Estimated by a model fitted to DFT

1. monoclinic hafnia (P21/c), Li_{i}–F_{i} pair: ML-estimated HSE06 binding energy (positive if they attract) (F_i(0) + Li_i(+1) → F_i–Li_i(+1)) 0.45 eV